Surrogate-model predictions

Crystal	Symmetry	Case	Functional	Remark	Result
4H-SiC	P63mc	interstitial F next to interstitial Na	ML-DFT-HSE06	shallow levels aren't counted	(2+/0) level relative to the valence band maximum 0.57 eV
ZrSiO4	I41/amd	Hf on Zr's site next to In on Zr's site	estimated DFT-HSE06	shallow levels aren't counted	(+/0) level relative to the valence band maximum 0.15 eV
anatase (TiO$_{2}$)	-	pair made of iron substituting for titanium and molybdenum substituting for titanium (Fe$_\text{Ti}$–Mo$_\text{Ti}$)	ML-estimated DFT-HSE06	shallow levels aren't counted	(2+/+) level relative to the valence band maximum 1.27 eV
GaN	-	pair made of oxygen substituting for nitrogen and a beryllium interstitial (O$_\text{N}$–Be$_\text{i}$)	estimated DFT-HSE06	shallow levels aren't counted	(3+/+) level relative to the valence band maximum 2.56 eV
beta-Ga$_{2}$O$_{3}$	No. 12	pair made of indium substituting for gallium and a copper interstitial (In$_\text{Ga}$–Cu$_\text{i}$)	ML-DFT-HSE06	shallow levels aren't counted	(2+/+) level relative to the valence band maximum 1.87 eV
GaAs	-	pair made of a missing arsenic atom and a chromium interstitial (v$_\text{As}$–Cr$_\text{i}$)	ML-DFT-HSE06	shallow levels aren't counted	(0/−) level relative to the valence band maximum 1.06 eV
2H-WSe$_{2}$	No. 194	pair made of potassium substituting for tungsten and a fluorine interstitial (K$_\text{W}$–F$_\text{i}$)	ML-DFT-HSE06	shallow levels aren't counted	(0/−) level relative to the valence band maximum 0.51 eV
cubic Sc$_{2}$O$_{3}$	-	pair made of boron substituting for scandium and a potassium interstitial (B$_\text{Sc}$–K$_\text{i}$)	ML-DFT-HSE06	shallow levels aren't counted	(+/−) level relative to the valence band maximum 4.93 eV
InP	-	pair made of boron substituting for indium and potassium substituting for indium (B$_\text{In}$–K$_\text{In}$)	ML-estimated DFT-HSE06	shallow levels aren't counted	(0/−) level relative to the valence band maximum 0.45 eV
Si	-	pair made of a substitutional indium impurity and a substitutional zinc impurity (In$_\text{Si}$–Zn$_\text{Si}$)	ML-estimated DFT-HSE06	shallow levels aren't counted	(+/0) level relative to the valence band maximum 0.01 eV
zinc oxide (ZnO)	-	pair made of B at the Zn position and Ag at the Zn position	ML-estimated DFT-HSE06	shallow levels aren't counted	(+/0) level relative to the valence band maximum 0.84 eV
hexagonal La$_{2}$O$_{3}$	No. 164	pair made of copper substituting for lanthanum and germanium substituting for lanthanum (Cu$_\text{La}$–Ge$_\text{La}$)	ML-predicted DFT-HSE06	shallow levels aren't counted	(3−/5−) level relative to the valence band maximum 4.7 eV
fluorite CaF$_{2}$	-	pair made of carbon substituting for fluorine and carbon substituting for fluorine (C$_\text{F}$–C$_\text{F}$)	surrogate DFT-HSE06	shallow levels aren't counted	(2−/4−) level relative to the valence band maximum 8.24 eV
monoclinic ZrO2	P21/c	Ge on Zr's site next to In on Zr's site	ML-DFT-HSE06	shallow levels aren't counted	(0/−) level relative to the valence band maximum 0.86 eV
c-In$_{2}$O$_{3}$	-	pair made of silver substituting for indium and lithium substituting for indium (Ag$_\text{In}$–Li$_\text{In}$)	surrogate DFT-HSE06	shallow levels aren't counted	(+/0) level relative to the valence band maximum 0.55 eV
beta-Si3N4	P63/m	Mg on Si's site next to interstitial Li	estimated DFT-HSE06	shallow levels aren't counted	(+/0) level relative to the valence band maximum 0.06 eV